Estimated by a model fitted to DFT

Task: estimate the surrogate HSE06 result for an interstitial C atom directly beside the Y_Zr substitutional defect in monoclinic ZrO2.
Answer: pair binding energy for a Fermi level at the host's own trapped hole's level 0.71 eV

Task: estimate the estimated HSE06 result for an extra, interstitial copper atom next to an extra, interstitial lithium atom in wurtzite GaN.
Answer: binding energy when E_F lies at the conduction band's bottom 1 eV

Q: What does estimated HSE06 give for C in place of one O atom paired with a K atom at an interstitial site in monoclinic HfO2 [P21/c]?
A: The stabilization energy of the pair in C_O(+4) + K_i(+1) → C_O–K_i(+5) is -0.43 eV.

Q: What does ML-HSE06 give for the Al_Zn-F_Te complex in zinc-blende ZnTe?
A: The complex binding energy with E_F at the conduction band's bottom is 0.83 eV.

Q: What does ML-estimated HSE06 give for a Mg_Si substitution next to manganese replacing a carbon atom in 4H-SiC?
A: The complex binding energy with E_F at the valence band's top is 2.18 eV.

Q: What does ML-predicted HSE06 give for an extra Li atom between lattice sites in the first coordination shell of one Mg atom in place of a host In atom in bixbyite In2O3 [Ia-3]?
A: The binding energy of the 0 complex is 0.64 eV.

Q: What does ML-HSE06 give for one Si atom in place of a host Zn atom adjacent to one Sb atom in place of a host Zn atom in wurtzite ZnO?
A: The energy released by the reaction Sb_Zn(+3) + Si_Zn(+2) → Sb_Zn–Si_Zn(+5) is -2.3 eV.

Q: What does surrogate HSE06 give for the 1NN complex of a single N interstitial with Bi at a site normally held by Ge in diamond-cubic Ge [Fd-3m]?
A: The complex binding energy with E_F at the valence band's top is 0.08 eV.